| Compound | Space group | Case | Method | Remark | Result |
|---|---|---|---|---|---|
| ThTe2Br2 homobilayer | - | - | ML-r2SCAN+rVV10 | this method failed a lab check | separation work 0.229 J/m2 |
| ErAu/AlN(000-1) | - | - | ML-r2SCAN with HSE06 band edges | this method failed a lab check; 4f levels left out | E_c − E_F at the interface 2.00 eV |
| Ba4V3CrS12 | P63mc | - | ML-r²SCAN | - | predicted E_g 0.16 eV |
| AsPO5 | C2/c | (13-1) surface | ML-r²SCAN | - | valence band maximum below the vacuum level 8.87 eV |
| cubic Au6 Cu1 Pt1 | Fm-3m, no. 225 | - | ML-r²SCAN | - | plasma frequency 6.97 eV |
| monoclinic Mg4 Pb1 Rh1 Sc4 Sn1 | C2/m, no. 12 | - | ML-r²SCAN | without LO-TO splitting | highest-frequency Γ mode without LO–TO splitting 299 cm⁻¹ |
| trigonal Br3 I4 Li1 Sb1 Zr3 | P3m1, no. 156 | - | ML-r2SCAN+rVV10 | - | incompressibility 22.3 GPa |
| non-crystalline SiMgBON (29 at.% Si, 7.1 at.% Mg, 3.1 at.% B, 42.5 at.% O and 18.2 at.% N) | - | - | ML-r2SCAN+rVV10 | a learned potential made the glass | formation energy -2.30 eV per atom |
| triclinic C20H20Br2MnN4O4 | P-1, no. 2 | - | ML-HSE06 | - | predicted E_g 2.89 eV |
| AgBi2InSe5 | Cmc21 | (100) surface, from the bulk band edges | ML-r2SCAN+rVV10 | - | valence band maximum below the vacuum level 5.33 eV |
| non-crystalline lanthanum silicon aluminum oxide (Si/(La+Si+Al) = 0.44, Al/(La+Si+Al) = 0.05) | - | - | ML-r2SCAN+rVV10 | a learned potential made the glass | Young's modulus of elasticity 78 GPa |
| non-crystalline silicon potassium niobium sodium oxide (K/(Si+K+Nb+Na) = 0.3, Nb/(Si+K+Nb+Na) = 0.17, Na/(Si+K+Nb+Na) = 0.06) | - | - | ML-r2SCAN+rVV10 | a learned potential made the glass | mass density 2.69 g/cm^3 |
| trigonal Be2 P2 S2 Sc1 Y1 | P-3m1, no. 164 | - | ML-HSE06 | - | predicted E_g 0.99 eV |
| P-6m2 GaSe(0001) on P63mc ZnO(11-20) | - | - | ML-r2SCAN+rVV10 with HSE06 band edges | - | VBO (GaSe − ZnO) 1.19 eV |
| monoclinic La3 Lu1 O6 | C2/m, no. 12 | - | ML-HSE06 | - | predicted E_g 5.08 eV |
| PdCu2Se4 homobilayer | - | - | ML-r2SCAN+rVV10 | this method failed a lab check | separation work 0.478 J/m2 |
| CaMnP2Se6 | R3 | - | ML-r2SCAN+rVV10 | without LO-TO splitting | highest-frequency Γ mode without LO–TO splitting 471 cm⁻¹ |
| SrGeOsO6 | C2 | - | ML-r2SCAN, quasi-harmonic to first order | - | mean linear thermal expansion coefficient at 300 K from r2SCAN 6.4 ×10⁻⁶ K⁻¹ |
| Ti5Pt2C3 | R-3m | - | ML-r²SCAN | - | plasma frequency 3.75 eV |
| Hf5Si3/Cd2SeTe(110) | - | - | ML-r²SCAN | - | interface energy 0.46 J/m2 |
| orthorhombic C2 In1 Mo1 (301) surface | Pmmn, no. 59 | - | ML-r²SCAN | - | surface energy per unit area 0.76 J/m2 |
| TaGa3Si2 | P4/mmm | - | ML-r²SCAN | - | heat of formation 0.08 eV per atom |
| tetragonal Li5 Sb1 Se1 (107) surface | I41md, no. 109 | from the bulk band edges | ML-HSE06 | - | valence band maximum below the vacuum level 3.88 eV |
| monoclinic C17H9Cl2GeO3Pb (111) surface | P21/c, no. 14 | from the bulk band edges | ML-HSE06 | - | valence band maximum below the vacuum level 6.40 eV |